Estimates for ideal, clean interfaces

cubic SrTl (110)/tetragonal TiAlN2 (110) [rock salt (100)] interface by surrogate r2SCAN+rVV10 → work of separation 0.85 J/m²